Estimated by a model fitted to DFT

LaBi(100) (Fm-3m)/MgO(100) (Fm-3m) junction / ML-estimated r²SCAN+rVV10 (remark: this method failed a lab check: work of separation) / work of separation (WoS) 0.4 J/m^2
LaMg3(100) (Fm-3m)/GaN(110) (F-43m) junction / ML-estimated r²SCAN+rVV10 (remark: this method failed a lab check: work of separation) / work of separation (WoS) 2.1 J/m^2
Pm-3m NiAl(110) on I4/mmm Y2BiO2(001) / ML-estimated r²SCAN+rVV10 / work of separation (WoS) 2.7 J/m^2
YPd3(110) (Pm-3m)/Na3AgO2(110) (Ibam) junction / ML-estimated r²SCAN+rVV10 (remark: this method failed a lab check: work of separation) / work of separation (WoS) 1.6 J/m^2
TiC(100) (Fm-3m)/ScNi2(100) (Fd-3m) junction / ML-estimated r²SCAN+rVV10 / work of separation (WoS) 3.1 J/m^2
Ni(001) on an orthorhombic perovskite-type LaScO3(010) substrate / ML-estimated r²SCAN+rVV10 (remark: this method failed a lab check: a work of adhesion's change between two substrates) / interfacial cleavage energy 1.7 J/m^2
Co2FeSi(111) (Fm-3m)/AgAuF4(112) (I4/mcm) junction / ML-estimated r²SCAN+rVV10 (remark: this method failed a lab check: work of separation) / work of separation (WoS) 2.9 J/m^2
P42/nmc Nb4O5(201) on P63/mmc Zr2InN(0001) / ML-estimated r²SCAN+rVV10 / work of separation (WoS) 3.5 J/m^2